Estimates for ideal, clean interfaces

We ran ML-r2SCAN+rVV10 on Re(0001) bonded to ReB2(10−10) (remark: this method has passed no lab check, and failed one on pairs that react) and found that its interface separation energy is 5.24 J/m^2.
When β′-NbRu(101) grown on tetragonal HfH2(112) is calculated with ML-r2SCAN+rVV10, the work of separation per unit area is 3.03 J/m^2.
We ran ML-r2SCAN+rVV10 on cubic Lu2Ti2O7(110) grown on trigonal AgScSe2(0001) and found that its work of separation per unit area is 0.88 J/m^2.
We ran ML-r2SCAN+rVV10 on monoclinic NdSe2(100) grown on rock-salt KF(100) and found that its work of separation per unit area is 0.41 J/m^2.
We ran ML-r2SCAN+rVV10 on Fm-3m HfC(100) on Cmmm CdUO4(010) (remark: this method failed a lab check: work of separation) and found that its work of separation per unit area is 1.2 J/m^2.
When orthorhombic K2PtS2(011) grown on rhombohedral NaYS2(10-14) is calculated with ML-r2SCAN+rVV10, the work of separation per unit area is 0.39 J/m^2.
When rhombohedral BaSnF6(10-10) grown on α-CdP2(010) is calculated with ML-r2SCAN+rVV10, the work of separation per unit area is 0.27 J/m^2.
When C40 NbGe2(10-10) grown on rhombohedral AlF3(10-14) is calculated with ML-r2SCAN+rVV10 (remark: this method failed a lab check: work of separation), the work of separation per unit area is 1.06 J/m^2.
When tetragonal CuAl2(211) grown on trigonal TiTe2(0001) is calculated with ML-r2SCAN+rVV10, the work of separation per unit area is 0.81 J/m^2.
We ran ML-r2SCAN+rVV10 on C15 ZrW2(100) grown on orthorhombic Ir2Si(100) and found that its work of separation per unit area is 6.17 J/m^2.
We ran ML-r2SCAN+rVV10 on Ga(010) bonded to MoSi2(001) (remark: this method has passed no lab check, and failed one on pairs that react) and found that its interface separation energy is 2.15 J/m^2.
When hexagonal WN(0001) grown on orthorhombic Ta3N5(001) is calculated with ML-r2SCAN+rVV10 (remark: this method failed a lab check: work of separation), the work of separation per unit area is 3.97 J/m^2.
We ran ML-r2SCAN+rVV10 on orthorhombic PdSi(111) grown on GaSe(0001) (P6_3/mmc) (remark: this method failed a lab check: work of separation) and found that its work of separation per unit area is 0.63 J/m^2.
When Cu3Au-type PaIr3(110) grown on B2 HoRh(100) is calculated with ML-r2SCAN+rVV10, the work of separation per unit area is 4.67 J/m^2.
We ran ML-r2SCAN+rVV10 on fcc Al(100) grown on hexagonal Ru7B3(10-10) and found that its work of separation per unit area is 4.45 J/m^2.
When R-3m PtCoO2(01-12) on I-4 Zr3Te(101) is calculated with ML-r2SCAN+rVV10, the work of separation per unit area is 3.24 J/m^2.
We ran ML-r2SCAN+rVV10 on P-6m2 TaN(11-20) on P4/mmm TaRu(110) and found that its work of separation per unit area is 4.4 J/m^2.
When cubic Fe(111) grown on rhombohedral PdCoO2(01-15) is calculated with ML-r2SCAN+rVV10, the work of separation per unit area is 3.63 J/m^2.
When rhombohedral Al2O3(0001) grown on tetragonal Ag2BaGeS4(110) is calculated with ML-r2SCAN+rVV10, the work of separation per unit area is 0.91 J/m^2.
When fcc Ag(111) grown on tetragonal Ti4O5(101) is calculated with ML-r2SCAN+rVV10, the work of separation per unit area is 2.24 J/m^2.
When trigonal Ag2F(10-10) grown on monoclinic SrGa4O7(100) is calculated with ML-r2SCAN+rVV10 (remark: this method failed a lab check: work of separation), the work of separation per unit area is 1.41 J/m^2.
We ran ML-r2SCAN+rVV10 on trigonal TiSe2(0001) grown on orthorhombic Cu3Sn(100) and found that its work of separation per unit area is 0.7 J/m^2.
When tetragonal Nb21S8(110) grown on NiAs-type RhTe(10-10) is calculated with ML-r2SCAN+rVV10, the work of separation per unit area is 3.12 J/m^2.
When fluorite-type NiSi2(110) grown on fcc Au(110) is calculated with ML-r2SCAN+rVV10, the work of separation per unit area is 2.46 J/m^2.